Within ML-r2SCAN+rVV10 with HSE06 band edges, the Ti(11-20)/1L GaS contact (remark: this method failed a lab check) is found to have an n-type SBH of 1.74 eV.
Within ML-r2SCAN+rVV10 with HSE06 band edges, the Td-WTe2/1L MoSe2 contact (remark: this method failed a lab check) is found to have an n-type SBH of 0.84 eV.
the Sb(01-12)/1L PdSe2 contact was studied in ML-r2SCAN+rVV10 with HSE06 band edges (remark: this method failed a lab check), where its n-type SBH equals 0.74 eV.
the CuZn(110)/1L GeSe contact was studied in ML-r2SCAN+rVV10 with HSE06 band edges (remark: this method failed a lab check), where its n-type SBH equals 0.97 eV.
Within ML-r2SCAN+rVV10 with HSE06 band edges, the Cu(110)/1L GeS contact (remark: this method failed a lab check) is found to have an n-type SBH of 0.91 eV.
the Cu(100)/1L TiS3 contact was studied in ML-r2SCAN+rVV10 with HSE06 band edges (remark: this method failed a lab check), where its n-type SBH equals 0.20 eV.
Within ML-r2SCAN+rVV10 with HSE06 band edges, the Mo(110)/1L InSe contact (remark: this method failed a lab check) is found to have an n-type SBH of 1.00 eV.
monolayer ZrSe2 on 1T-TaSe2 was studied in ML-r2SCAN+rVV10 with HSE06 band edges (remark: this method failed a lab check), where its n-type SBH equals 0.26 eV.
Within ML-r2SCAN+rVV10 with HSE06 band edges, the W(110)/1L ZrS3 contact (remark: this method failed a lab check) is found to have an n-type SBH of -0.04 eV.
monolayer PbI2 on Ta(110) was studied in ML-r2SCAN+rVV10 with HSE06 band edges (remark: this method failed a lab check), where its n-type SBH equals 1.12 eV.
Within ML-r2SCAN+rVV10 with HSE06 band edges, monolayer HfSe2 on TiN(110) (remark: this method failed a lab check) is found to have an n-type SBH of 0.14 eV.
Within ML-r2SCAN+rVV10 with HSE06 band edges, monolayer SnS on Td-MoTe2 (remark: this method failed a lab check) is found to have an n-type SBH of 1.62 eV.
the NiSi2(111)/1L HfS2 contact was studied in ML-r2SCAN+rVV10 with HSE06 band edges (remark: this method failed a lab check), where its n-type SBH equals 0.35 eV.
the CoSi2(111)/1L ZrS3 contact was studied in ML-r2SCAN+rVV10 with HSE06 band edges (remark: this method failed a lab check), where its n-type SBH equals 0.39 eV.
Within ML-r2SCAN+rVV10 with HSE06 band edges, the NbN(100)/1L GeS contact (remark: this method failed a lab check) is found to have an n-type SBH of 0.57 eV.
the Fe(100)/1L SnSe contact was studied in ML-r2SCAN+rVV10 with HSE06 band edges (remark: this method failed a lab check), where its n-type SBH equals 0.59 eV.